compound; symmetry; system; functional; result
Ca3MgBe12Se4O12; P3, #143; evaluated at temperature T = 300 K; ML-r2SCAN+rVV10; phonon thermal conductivity of the isotopically pure crystal 9.4 W m⁻¹ K⁻¹
calcium zirconium oxide (Ca3Zr2O7); Cmc2_1, #36; -; ML-r2SCAN; isotopically pure average lattice thermal conductivity at room temperature (r2SCAN, BTE) 3.6 W m⁻¹ K⁻¹
GaSnTaO6; P321; temperature: 300; ML-r2SCAN; isotopically pure average lattice thermal conductivity at room temperature (r2SCAN, BTE) 8.5 W m⁻¹ K⁻¹
cesium silver bismuth chloride; Fm-3m, #225; evaluated at temperature T = 300 K; ML-r2SCAN; phonon thermal conductivity of the isotopically pure crystal 0.56 W m⁻¹ K⁻¹
sodium niobium oxide (Na7NbO6); P2_13, #198; evaluated at temperature T = 300 K; ML-r2SCAN; phonon thermal conductivity of the isotopically pure crystal 1.88 W m⁻¹ K⁻¹
Cd7Br2F12; P-6, #174; evaluated at temperature T = 300 K; ML-r2SCAN; phonon thermal conductivity of the isotopically pure crystal 1.38 W m⁻¹ K⁻¹
Ba6PN2F3; C2/m; -; ML-r2SCAN; isotopically pure average lattice thermal conductivity at room temperature (r2SCAN, BTE) 1.09 W m⁻¹ K⁻¹
lutetium aluminum sulfide (LuAl3S6); R3, #146; -; ML-r2SCAN; isotopically pure average lattice thermal conductivity at room temperature (r2SCAN, BTE) 4.1 W m⁻¹ K⁻¹
C6H6CuN8O4; P2_1/c, #14; -; ML-r2SCAN; isotopically pure average lattice thermal conductivity at room temperature (r2SCAN, BTE) 1.53 W m⁻¹ K⁻¹
scandium indium sulfide (ScInS3); P2_1/m, #11; evaluated at temperature T = 300 K; ML-r2SCAN+rVV10; phonon thermal conductivity of the isotopically pure crystal 2.16 W m⁻¹ K⁻¹
ordered W0.875Mo0.125Se2; P-6m2, #187; temperature: 300; ML-r2SCAN+rVV10; isotopically pure average lattice thermal conductivity at room temperature (r2SCAN, BTE) 40 W m⁻¹ K⁻¹
lithium oxide (Li2O3); R-3, #148; -; ML-r2SCAN+rVV10; isotopically pure average lattice thermal conductivity at room temperature (r2SCAN, BTE) 4.6 W m⁻¹ K⁻¹
CLa2RuO6; P2_1/c, #14; evaluated at temperature T = 300 K; ML-r2SCAN; phonon thermal conductivity of the isotopically pure crystal 2.92 W m⁻¹ K⁻¹
cesium lutetium cadmium telluride (CsLuCdTe3); Cmcm, #63; -; ML-r2SCAN; isotopically pure average lattice thermal conductivity at room temperature (r2SCAN, BTE) 0.91 W m⁻¹ K⁻¹
Ba2Ca3Mg3Te8; Pbca; at 300 K; ML-r2SCAN+rVV10; phonon thermal conductivity of the isotopically pure crystal 0.75 W m⁻¹ K⁻¹
Ba2TmPaO6; Fm-3m; at 300 K; ML-r2SCAN; phonon thermal conductivity of the isotopically pure crystal 3.3 W m⁻¹ K⁻¹
Al2Ge2O7; C2/c; at 300 K; ML-r2SCAN; phonon thermal conductivity of the isotopically pure crystal 11.9 W m⁻¹ K⁻¹
Ti12Sn3SiO32; P1; at 300 K; ML-r2SCAN; phonon thermal conductivity of the isotopically pure crystal 3.6 W m⁻¹ K⁻¹
samarium molybdenum nitride (SmMoN3); C2/c, #15; -; ML-r2SCAN; isotopically pure average lattice thermal conductivity at room temperature (r2SCAN, BTE) 4.6 W m⁻¹ K⁻¹
rubidium aluminum titanium oxide (RbAl9Ti2O18); P-3m1, #164; evaluated at temperature T = 300 K; ML-r2SCAN+rVV10; phonon thermal conductivity of the isotopically pure crystal 12.4 W m⁻¹ K⁻¹
Lu3CuGeSe7; P6_3, #173; evaluated at temperature T = 300 K; ML-r2SCAN; phonon thermal conductivity of the isotopically pure crystal 0.92 W m⁻¹ K⁻¹
colquiriite-type LiSAF; -; evaluated at temperature T = 300 K; ML-r2SCAN; phonon thermal conductivity of the isotopically pure crystal 2.64 W m⁻¹ K⁻¹
La2AlPSO6; P-1, #2; evaluated at temperature T = 300 K; ML-r2SCAN+U; phonon thermal conductivity of the isotopically pure crystal 2.90 W m⁻¹ K⁻¹
Sr6V8Zn3Ru3O25; P-1; at 300 K; ML-r2SCAN; phonon thermal conductivity of the isotopically pure crystal 3.6 W m⁻¹ K⁻¹
ordered MgTe0.5Se0.5; R3m, #160; -; ML-r2SCAN+rVV10; isotopically pure average lattice thermal conductivity at room temperature (r2SCAN, BTE) 12.8 W m⁻¹ K⁻¹
magnesium mercury telluride (Mg2HgTe3); Imm2, #44; temperature: 300; ML-r2SCAN+rVV10; isotopically pure average lattice thermal conductivity at room temperature (r2SCAN, BTE) 1.64 W m⁻¹ K⁻¹
Ba2AgTbO6; I4/m; at 300 K; ML-r2SCAN; phonon thermal conductivity of the isotopically pure crystal 2.15 W m⁻¹ K⁻¹
HfPd3O8; Pm; temperature: 300; ML-r2SCAN; isotopically pure average lattice thermal conductivity at room temperature (r2SCAN, BTE) 24.6 W m⁻¹ K⁻¹
ScMg3As3; R-3; at 300 K; ML-r2SCAN+rVV10; phonon thermal conductivity of the isotopically pure crystal 3.3 W m⁻¹ K⁻¹
LiMgGaH6; P321; at 300 K; ML-r2SCAN; phonon thermal conductivity of the isotopically pure crystal 6.6 W m⁻¹ K⁻¹
sodium cadmium oxide (Na2Cd2O3); C2/m, #12; -; ML-r2SCAN; isotopically pure average lattice thermal conductivity at room temperature (r2SCAN, BTE) 3.5 W m⁻¹ K⁻¹
ordered Mg0.25Zn0.75Te; Amm2, #38; -; ML-r2SCAN+rVV10; isotopically pure average lattice thermal conductivity at room temperature (r2SCAN, BTE) 12.2 W m⁻¹ K⁻¹